Task: estimate the ML-r2SCAN+rVV10 with HSE06 band edges result for monolayer SnSe on HfSiS (remark: this method failed a lab check).
Answer: Schottky barrier Φn 1.30 eV

Task: estimate the ML-r2SCAN+rVV10 with HSE06 band edges result for monolayer SnS2 on VTe2 (remark: this method failed a lab check).
Answer: Schottky barrier Φn 0.26 eV

Q: What does ML-r2SCAN+rVV10 with HSE06 band edges give for SnSe2 monolayer contacted by PdTe2 (remark: this method failed a lab check)?
A: The Schottky barrier Φn is 0.17 eV.

Task: estimate the ML-r2SCAN+rVV10 with HSE06 band edges result for monolayer GaTe on AuIn2(111) (remark: this method failed a lab check).
Answer: Schottky barrier Φn 0.59 eV

Q: What does ML-r2SCAN+rVV10 with HSE06 band edges give for WSe2 monolayer contacted by Pt3Sn(111) (remark: this method failed a lab check)?
A: The Schottky barrier Φn is 0.97 eV.

Q: What does ML-r2SCAN+rVV10 with HSE06 band edges give for ZrNCl monolayer contacted by V(110) (remark: this method failed a lab check)?
A: The Schottky barrier Φn is -0.18 eV.

Q: What does ML-r2SCAN+rVV10 with HSE06 band edges give for HfSe2 monolayer contacted by Pt(111) (remark: this method failed a lab check)?
A: The Schottky barrier Φn is 0.49 eV.

Task: estimate the ML-r2SCAN+rVV10 with HSE06 band edges result for GeS monolayer contacted by Au(110) (remark: this method failed a lab check).
Answer: Schottky barrier Φn 1.02 eV

Q: What does ML-r2SCAN+rVV10 with HSE06 band edges give for monolayer WS2 on Y(0001) (remark: this method failed a lab check)?
A: The Schottky barrier Φn is 0.57 eV.

Task: estimate the ML-r2SCAN+rVV10 with HSE06 band edges result for monolayer phosphorene on As(01-12) (remark: this method failed a lab check).
Answer: Schottky barrier Φn 0.61 eV

Task: estimate the ML-r2SCAN+rVV10 with HSE06 band edges result for WSe2 monolayer contacted by AuAl2(111) (remark: this method failed a lab check).
Answer: Schottky barrier Φn 0.73 eV

Q: What does ML-r2SCAN+rVV10 with HSE06 band edges give for monolayer HfSe2 on VTe2 (remark: this method failed a lab check)?
A: The Schottky barrier Φn is 0.27 eV.

Q: What does ML-r2SCAN+rVV10 with HSE06 band edges give for monolayer BiOI on Ta(100) (remark: this method failed a lab check)?
A: The Schottky barrier Φn is -0.71 eV.

Q: What does ML-r2SCAN+rVV10 with HSE06 band edges give for GaTe monolayer contacted by ZrN(100) (remark: this method failed a lab check)?
A: The Schottky barrier Φn is 0.30 eV.

Task: estimate the ML-r2SCAN+rVV10 with HSE06 band edges result for ZrSe2 monolayer contacted by CoSi2(111) (remark: this method failed a lab check).
Answer: Schottky barrier Φn 0.30 eV

Q: What does ML-r2SCAN+rVV10 with HSE06 band edges give for phosphorene monolayer contacted by Td-WTe2 (remark: this method failed a lab check)?
A: The Schottky barrier Φn is 0.88 eV.

Task: estimate the ML-r2SCAN+rVV10 with HSE06 band edges result for GaS monolayer contacted by Pd(110) (remark: this method failed a lab check).
Answer: Schottky barrier Φn 1.11 eV

Q: What does ML-r2SCAN+rVV10 with HSE06 band edges give for MoSSe monolayer (S side down) contacted by PdTe2 (remark: this method failed a lab check)?
A: The Schottky barrier Φn is 0.49 eV.

Q: What does ML-r2SCAN+rVV10 with HSE06 band edges give for MoTe2 monolayer contacted by Rh(111) (remark: this method failed a lab check)?
A: The Schottky barrier Φn is 0.81 eV.

Task: estimate the ML-r2SCAN+rVV10 with HSE06 band edges result for BiOBr monolayer contacted by HfSiS (remark: this method failed a lab check).
Answer: Schottky barrier Φn -0.07 eV

Q: What does ML-r2SCAN+rVV10 with HSE06 band edges give for monolayer ZrS3 on Ru(11-20) (remark: this method failed a lab check)?
A: The Schottky barrier Φn is 0.15 eV.

Q: What does ML-r2SCAN+rVV10 with HSE06 band edges give for monolayer HfSe2 on Pd(110) (remark: this method failed a lab check)?
A: The Schottky barrier Φn is 0.40 eV.

Q: What does ML-r2SCAN+rVV10 with HSE06 band edges give for ZrSe2 monolayer contacted by Cu(111) (remark: this method failed a lab check)?
A: The Schottky barrier Φn is 0.22 eV.

Q: What does ML-r2SCAN+rVV10 with HSE06 band edges give for MoSSe monolayer (Se side down) contacted by Ru(0001) (remark: this method failed a lab check)?
A: The Schottky barrier Φn is 0.93 eV.

Q: What does ML-r2SCAN+rVV10 with HSE06 band edges give for Bi2Se3 monolayer contacted by Sb(01-12) (remark: this method failed a lab check)?
A: The Schottky barrier Φn is -0.73 eV.

Q: What does ML-r2SCAN+rVV10 with HSE06 band edges give for monolayer BiOBr on As(0001) (remark: this method failed a lab check)?
A: The Schottky barrier Φn is -0.14 eV.

Q: What does ML-r2SCAN+rVV10 with HSE06 band edges give for monolayer MoS2 on Sb(0001) (remark: this method failed a lab check)?
A: The Schottky barrier Φn is 0.21 eV.

Q: What does ML-r2SCAN+rVV10 with HSE06 band edges give for SnSe2 monolayer contacted by Co(0001) (remark: this method failed a lab check)?
A: The Schottky barrier Φn is 0.12 eV.

Q: What does ML-r2SCAN+rVV10 with HSE06 band edges give for monolayer MoSSe (S side down) on PdBi2 (remark: this method failed a lab check)?
A: The Schottky barrier Φn is 0.19 eV.

Task: estimate the ML-r2SCAN+rVV10 with HSE06 band edges result for monolayer PbI2 on Os(0001) (remark: this method failed a lab check).
Answer: Schottky barrier Φn 0.24 eV

Task: estimate the ML-r2SCAN+rVV10 with HSE06 band edges result for monolayer ZrS2 on 1T-TaS2 (remark: this method failed a lab check).
Answer: Schottky barrier Φn 0.35 eV

Task: estimate the ML-r2SCAN+rVV10 with HSE06 band edges result for MoTe2 monolayer contacted by PdTe2 (remark: this method failed a lab check).
Answer: Schottky barrier Φn 0.84 eV